Predictions of a model fitted to DFT for known or invented materials

We ran ML-r2SCAN+rVV10 on amorphous Ti45Hf44Al11 oxide (remark: a learned potential made the glass) and found that its mass density is 6.51 g/cm^3.
We ran ML-r2SCAN+rVV10 on a-La<sub>0.53</sub>As<sub>0.2</sub>Sb<sub>0.15</sub>Se<sub>0.12</sub> (remark: a learned potential made the glass) and found that its mass density is 6.17 g/cm^3.
When amorphous Hf81Ti19 oxide is calculated with ML-r2SCAN+rVV10 (remark: a learned potential made the glass), the mass density is 8.56 g/cm^3.
We ran ML-r2SCAN+rVV10 on amorphous Zr58Al24Te18 oxide (remark: a learned potential made the glass) and found that its mass density is 5.03 g/cm^3.
When a-Fe<sub>0.58</sub>Si<sub>0.12</sub>B<sub>0.3</sub> is calculated with ML-DFT (r2SCAN) (remark: a learned potential made the glass), the mass density is 6.64 g/cm^3.
When amorphous Sb6S69Se25 is calculated with ML-r2SCAN+rVV10 (remark: a learned potential made the glass), the mass density is 2.84 g/cm^3.
When a-Cu<sub>0.51</sub>Pb<sub>0.07</sub>N<sub>0.42</sub> is calculated with ML-DFT (r2SCAN) (remark: a learned potential made the glass), the mass density is 6.12 g/cm^3.
We ran ML-r2SCAN+rVV10 on a-Ta<sub>0.49</sub>Ga<sub>0.3</sub>In<sub>0.11</sub>Zr<sub>0.1</sub>O<sub>2.04</sub> (remark: a learned potential made the glass) and found that its mass density is 6.78 g/cm^3.
We ran ML-r2SCAN+rVV10 on a-La<sub>0.15</sub>Ge<sub>0.42</sub>As<sub>0.15</sub>Se<sub>0.28</sub> (remark: a learned potential made the glass) and found that its mass density is 5.29 g/cm^3.
When a-Si<sub>0.92</sub>Hf<sub>0.08</sub>O<sub>2</sub> is calculated with ML-r2SCAN+rVV10 (remark: a learned potential made the glass), the mass density is 2.65 g/cm^3.
We ran ML-DFT (r2SCAN) on amorphous Fe<sub>0.7</sub>Si<sub>0.06</sub>B<sub>0.24</sub> alloy (remark: a learned potential made the glass) and found that its mass density is 7.05 g/cm^3.
We ran ML-r2SCAN+rVV10 on a-Ag<sub>0.11</sub>Ge<sub>0.24</sub>Te<sub>0.65</sub> (remark: a learned potential made the glass) and found that its mass density is 5.94 g/cm^3.
When amorphous Zn56Sn23Ge21 oxide is calculated with ML-r2SCAN+rVV10 (remark: a learned potential made the glass), the mass density is 5.63 g/cm^3.
We ran ML-DFT (r2SCAN) on amorphous Co<sub>0.5</sub>Ni<sub>0.35</sub>B<sub>0.15</sub> alloy (remark: a learned potential made the glass) and found that its mass density is 8.53 g/cm^3.
We ran ML-DFT (r2SCAN) on amorphous Fe<sub>0.68</sub>Ni<sub>0.21</sub>Zr<sub>0.07</sub>La<sub>0.04</sub> alloy (remark: a learned potential made the glass) and found that its mass density is 7.69 g/cm^3.
We ran ML-DFT (r2SCAN) on amorphous Co<sub>0.96</sub>Pb<sub>0.04</sub> alloy (remark: a learned potential made the glass) and found that its mass density is 9.15 g/cm^3.